ML estimates for real and hypothetical materials (not first-principles results).

B2BaTe4 (space group Fmmm) by ML-r2SCAN+rVV10 => predicted least direct gap 1.09 eV
Ag2BiNbO6 (space group R3) by ML-DFT (r2SCAN) => predicted least direct gap 0.60 eV
Ge2Sc6Se14Sr (space group P3) by ML-hybrid DFT (HSE06) => predicted least direct gap 2.09 eV
CdMgTe2 (space group Pmc21) by ML-hybrid DFT (HSE06) => predicted least direct gap 2.39 eV
GeO5SiV (space group C2/c) by ML-r2SCAN+U => predicted least direct gap 1.46 eV
AlHS (space group Cm) by ML-hybrid DFT (HSE06) => predicted least direct gap 4.48 eV
La5N9Sn3 (space group Aea2) by ML-DFT (r2SCAN) => predicted least direct gap 1.98 eV
MoO9Sn2Sr3 (space group C2/m) by ML-hybrid DFT (HSE06) => predicted least direct gap 1.90 eV
Cs2Cu2Se4Sn (space group Ibam) by ML-hybrid DFT (HSE06) => predicted least direct gap 1.85 eV
GdSiTe3 (space group R-3) by ML-hybrid DFT (HSE06) => predicted least direct gap 1.68 eV
CuLaS3Sr (space group Pnma) by ML-r2SCAN+rVV10 => predicted least direct gap 1.42 eV
O8Rb3Sb2Sc (space group P-3m1) by ML-DFT (r2SCAN) => predicted least direct gap 3.67 eV
O5SZn2 (space group C2/m) by ML-DFT (r2SCAN) => predicted least direct gap 4.10 eV
GaH6Na3 (space group Cmc21) by ML-hybrid DFT (HSE06) => predicted least direct gap 4.87 eV
NdMgTa2Zn3BiO12 (space group P1) by ML-DFT (r2SCAN) (remark: 4f levels left out) => predicted least direct gap 3.60 eV
CrW2NO8 (space group F222) by ML-r2SCAN+U => predicted least direct gap 1.27 eV
NaCaTlSn (space group F-43m) by ML-DFT (r2SCAN) => predicted least direct gap 0.39 eV
SrFeS2Cl (space group C2/m) by ML-hybrid DFT (HSE06) => predicted least direct gap 2.04 eV
Ga2S5SeSiSr (space group P31) by ML-HSE06+D3 => predicted least direct gap 3.62 eV
Ba2O6Rb3U (space group C2/m) by ML-r2SCAN+U => predicted least direct gap 2.35 eV
MnSiF6 (space group R-3) by ML-hybrid DFT (HSE06) => predicted least direct gap 7.13 eV
F6LiRb2Ti (space group Immm) by ML-r2SCAN+U => predicted least direct gap 1.87 eV
Na4ZnP2 (space group Pmn21) by ML-hybrid DFT (HSE06) => predicted least direct gap 1.55 eV
Mg2TaAl2SbO10 (space group Pmmm) by ML-hybrid DFT (HSE06) => predicted least direct gap 4.47 eV